Estimates for ideal, clean interfaces

cementite-type Cr₃C(011)/hexagonal Mg(0001) stack / estimated r²SCAN+rVV10 / work of separation: 2.8 J/m2
cubic CrN(100)/cubic ZnFe₂O₄(100) stack / estimated r²SCAN+rVV10 / work of separation: 2.09 J/m2
cubic BaSnO₃(100)/rhombohedral KDyS₂(101̄4) stack / estimated r²SCAN+rVV10 / work of separation: 1.83 J/m2
cubic TmMg(100)/antifluorite Ir₂P(100) stack / estimated r²SCAN+rVV10 / work of separation: 5.24 J/m2
α-W(100)/rhombohedral Tl₂O(0001) stack / estimated r²SCAN+rVV10 (remark: this method failed a lab check: work of separation) / work of separation: 1.59 J/m2
Pm-3m LaMg(111) on P3221 SiO2(10-10) / estimated r²SCAN+rVV10 (remark: this method failed a lab check: work of separation) / work of separation: 3.27 J/m2
trigonal TiTe₂(0001)/tetragonal ZrO₂(101) stack / estimated r²SCAN+rVV10 (remark: this method failed a lab check: work of separation) / work of separation: 0.45 J/m2
hexagonal Pr(0001)/cubic Pd₃Sn(111) stack / estimated r²SCAN+rVV10 / work of separation: 2.94 J/m2
P63/mcm Nb5N6(0001) on P-31m SrSb2O6(11-20) / estimated r²SCAN+rVV10 (remark: this method failed a lab check: work of separation) / work of separation: 3.12 J/m2
I4/mmm NbPd3(001) on Pm-3m ThRh3(100) / estimated r²SCAN+rVV10 / work of separation: 5.16 J/m2
P63/mmc AuSn(0001) on P63/m Si3N4(10-10) / estimated r²SCAN+rVV10 (remark: this method failed a lab check: work of separation) / work of separation: 1.81 J/m2
cubic ScS(100)/rock-salt MgO(100) stack / estimated r²SCAN+rVV10 (remark: this method failed a lab check: work of separation) / work of separation: 0.4 J/m2
K(110) on quartz-type GeO₂(0001) / estimated r²SCAN+rVV10 (remark: this method failed a lab check: a work of adhesion's change between two substrates) / work of separation: 0.87 J/m2
Ce(001) on MgO(001) / estimated r²SCAN+rVV10 (remark: this method failed a lab check: a work of adhesion's change between two substrates) / work of separation: 0.77 J/m2
R-3m PtCoO2(01-12) on I-42m Cu2ZnGeSe4(101) / estimated r²SCAN+rVV10 (remark: this method failed a lab check: work of separation) / work of separation: 1.33 J/m2
tetragonal NbP(001)/fcc Pd(100) stack / estimated r²SCAN+rVV10 / work of separation: 4.79 J/m2